Surrogate-model predictions

{"compound": "monoclinic HfO2", "space_group": "P21/c", "system": "complex of a single O vacancy and N occupying one O site at nearest-neighbour separation", "method": "ML-predicted HSE06", "remark": "shallow levels aren't counted", "+7/+6 transition level relative to the CBM (downward) [eV]": 5.48}
{"compound": "diamond cubic Si", "space_group": "Fd-3m", "system": "complex of Mg substituting for Si and an extra, interstitial N atom", "method": "ML-estimated HSE06", "complex binding energy for total charge +1 [eV]": 1.88}
{"compound": "theta-Al2O3", "system": "Se occupying one O site immediately neighbouring Ti at a site normally held by Al", "method": "ML-predicted HSE06", "defect-pair binding energy for Se_O(0) + Ti_Al(-1) → Se_O–Ti_Al(-1) [eV]": 0.57}
{"compound": "4H-SiC", "system": "Ta at a site normally held by Si in the first coordination shell of P on the C sublattice", "method": "estimated HSE06", "remark": "shallow levels aren't counted", "transition level above valence band (+2/+1) [eV]": 1.65}
{"compound": "HfZrO4", "space_group": "Pc", "system": "first-neighbour pair formed by the Se-on-O substitution and La substituting for Hf, an ordered alloy", "method": "surrogate HSE06", "remark": "shallow levels aren't counted", "transition level below conduction band (+5/+3) [eV]": 4.67}
{"compound": "low quartz (SiO2)", "system": "Cd on the Si site next to a F atom at an interstitial site", "method": "estimated HSE06", "remark": "shallow levels aren't counted", "transition level for +1/0 relative to the VBM [eV]": 0.7}
{"compound": "TaN", "space_group": "P-6m2", "system": "vacancy-mediated O diffusion, WC-type, on Ta's site, paired with a vacancy of Ta", "method": "ML-estimated r2SCAN", "migration barrier [eV]": 3.79}
{"compound": "monoclinic ZrO2", "system": "Cd on Zr's site next to Cl on O's site", "method": "ML-predicted HSE06", "neutral-state association energy [eV]": 4.97}
{"compound": "h-BN", "system": "vacancy on the N sublattice paired with Ag on the B sublattice at nearest-neighbour distance", "method": "ML-estimated HSE06", "association energy for Ag_B(-2) + v_N(+1) → Ag_B–v_N(-1) [eV]": 6.38}
{"compound": "ZrSiO4", "space_group": "I41/amd", "system": "interstitial Pt atoms, q = 0, zircon-type", "method": "surrogate HSE06", "migration barrier [eV]": 0.57}
{"compound": "bulk 2H-MoS2", "system": "complex of a C_Mo substitution and Si at a Mo site", "method": "ML-estimated HSE06", "remark": "shallow levels aren't counted", "ε(0/-1) above the valence band maximum [eV]": 0.23}
{"compound": "Si2N2O", "space_group": "Cmc21", "system": "C on N's site next to Sn on Si's site", "method": "estimated HSE06", "fixed-charge binding energy (q = +1) [eV]": 0.36}
{"compound": "AlN", "system": "complex formed by a vanadium interstitial defect and a Be-for-Al substitution", "method": "ML-predicted HSE", "binding energy for Fermi level in the middle of the gap (energy released on pairing) [eV]": 1.98}
{"compound": "beta-Ga2O3", "space_group": "C2/m", "system": "substitutional lithium on the gallium sublattice paired with strontium replacing a gallium atom", "method": "estimated HSE06", "binding energy (positive if they attract) (Li_Ga(-1) + Sr_Ga(-1) → Li_Ga–Sr_Ga(-2)) [eV]": 0.27}
{"compound": "bixbyite Y2O3", "system": "complex of a single C atom replacing O and C occupying one O site at nearest-neighbour separation", "method": "estimated HSE06", "binding energy (attraction positive) for C_O(-1) + C_O(0) → C_O–C_O(-1) [eV]": 3.2}
{"compound": "InGaZnO4", "space_group": "P2/m", "system": "Na atom occupying a Zn site paired with a Si_Ga substitution, an ordered alloy", "method": "ML-predicted HSE06", "binding energy (positive if they attract) (Na_Zn(0) + Si_Ga(+1) → Na_Zn–Si_Ga(+1)) [eV]": 0.31}
{"compound": "GaAs", "system": "Cl(As) diffusing via V(As) carrying total charge +1, zinc-blende", "method": "estimated r2SCAN", "migration enthalpy [eV]": 2.57}
{"compound": "cubic diamond (C)", "system": "1NN complex of Si substituting for C with an interstitial Cl atom", "method": "ML-HSE06", "binding energy of the complex formed via Si_C(0) + Cl_i(-1) → Si_C–Cl_i(-1) [eV]": 0.58}
{"compound": "zinc-blende GaSb", "system": "Ag in place of one Ga atom next to As on the Ga site", "method": "ML-predicted HSE06", "energy released by the reaction Ag_Ga(-2) + As_Ga(+2) → Ag_Ga–As_Ga(0) [eV]": 0.89}
{"compound": "rock-salt MgO", "system": "nearest-neighbour pair of Ti substituting for Mg and one Re atom in place of a host Mg atom", "method": "ML-estimated HSE06", "remark": "shallow levels aren't counted", "transition level below conduction band (+3/+2) [eV]": 3.49}
{"compound": "Mo", "system": "P_Mo-V_Mo pair, bcc", "method": "ML-estimated r2SCAN", "migration barrier [eV]": 1.49}
{"compound": "InP", "system": "0 state of interstitial Ge atoms, zinc-blende", "method": "surrogate HSE06", "migration barrier [eV]": 0.85}
{"compound": "GeO2", "space_group": "P3121", "system": "interstitial yttrium diffusion, α-quartz, charge +1", "method": "ML-r2SCAN", "kinetic barrier to long-range diffusion [eV]": 1.01}
{"compound": "wurtzite GaN", "space_group": "P63mc", "system": "S_N-Sb_Ga pair", "method": "surrogate HSE06", "remark": "shallow levels aren't counted", "ε(+3/+2) referenced to the valence band edge [eV]": 2.76}